We used a machine-learned model to estimate what the named method would give for every value below; these are not calculations or measurements. Some random noise has been added.

Result for the amorphous Y0.8Al0.2O1.5/silicon(001) heterointerface hosting interstitial manganese (remark: an idealized interface; a learned potential made the glass), estimated r²SCAN level, segregation energy (negative when the best interface site is more stable than a site inside the semiconductor): -0.45 eV.
System: the complex formed by substitutional titanium and substitutional iron in diamond cubic Si (Fd-3m, no. 227); functional: estimated HSE; E_bind (positive if bound) for neutral pair from neutral constituents: 1.5 eV.
At the estimated HSE level, the defect binding energy (pair and separate parts all uncharged, positive means bound) for one chlorine atom adsorbed on the sheet with bismuth on the Mo sublattice as its nearest neighbour in ML molybdenum ditelluride is 0.6 eV.
The value we adopt for the estimated r²SCAN+rVV10 relaxed separation work of copper(111)/cuprite-structured cuprous oxide (111) with 11.8 hydrogen atoms per square nanometre between film and substrate (remark: this method failed a lab check: a work of adhesion's change between two substrates) is about 1.31 J m-2.
Using estimated r²SCAN, we find that the energy of segregation (dopant at the optimal interface site minus dopant in the semiconductor) for molybdenum mononitride (rock salt) on silicon(110) with boron at a site normally held by Si at the interface (remark: an idealized interface) is -0.9 eV.
Evaluating the E_bind (neutral defects, energy released on pairing) for In on Si's site next to interstitial Ta in zinc-blende SiGe (F-43m, an ordered alloy) with estimated HSE gives 1.6 eV.
Question: For a complex of an antimony-for-gallium substitution and chromium at an interstitial site in gallium nitride, what is the binding energy (positive if they attract) (between neutral defects) in estimated HSE? Answer: 0.6 eV.
With the estimated HSE functional, the binding energy (positive if they attract) (between neutral defects) for Na on Ti's site next to interstitial Sc in rutile TiO2 (P42/mnm) works out to 6.1 eV.
The value we adopt for the estimated HSE binding energy of the complex for neutral pair from neutral constituents (> 0 is attractive) of a Ni_Ge-Ti_Ge pair in α-quartz germanium(IV) oxide (#152) is about 0.8 eV.
Q: What is the estimated r²SCAN+rVV10 relaxed adhesion energy (work per area to split the interface, minimized over which surface keeps the impurity) for an overlayer of silver(111) on MnP-structured nickel germanide (111) with chlorine at a dose of 4.9e14 cm^-2 at the buried interface (remark: this method has passed no lab check, and failed one on pairs that react)? A: 0.5 J m-2.
Density functional theory with estimated HSE puts the binding energy (positive if they attract) (between neutral defects) for a N-for-Si substitution next to interstitial vanadium in zinc-blende Si0.5Ge0.5 (an ordered alloy) at 2.8 eV.
The estimated HSE value of the association energy for neutral pair from neutral constituents (positive means attraction) for Mg on Si's site next to Zr on Si's site in diamond cubic Si (Fd-3m) is 2.0 eV.
Using estimated HSE, we find that the binding energy (positive if they attract) (between neutral defects) for Fe on Ge's site next to Mn on Si's site in zinc-blende SiGe (F-43m, an ordered alloy) is 1.7 eV.
Entry for the nickel-indium pair (Ni<sub>Ge</sub>–In<sub>Si</sub>) in zinc-blende Si<sub>0.5</sub>Ge<sub>0.5</sub> (ordered alloy structure): estimated HSE association energy (neutral pair from neutral constituents, energy released on pairing) = 0.8 eV.
Using estimated r²SCAN, we find that the separation energy per unit area (after relaxation, impurity kept on the side that minimizes the energy) for pseudobrookite-structured tantalum(V) nitride (011) coated with copper(111), with a sheet density of 6.2e14 oxygen atoms per cm² at the boundary (remark: not checked against measurements) is 1.58 J m-2.
Question: For a single SeSb2V defect in diamond cubic Si (Fd-3m), what is the total association energy (energy released when the vacancy and all dopants come together, all species neutral) in estimated HSE? Answer: 5.9 eV.
The estimated HSE value of the binding energy (positive if they attract) (between neutral defects) for Al on Hf's site next to interstitial Na in HfSiO4 (I41/amd) is about 6.3 eV.
We consider a single phosphorus atom replacing Si at the junction of pentaniobium trisilicide and SiGe(001) (remark: an idealized interface), for which the estimated r²SCAN interfacial dopant segregation energy is about -1.7 eV.
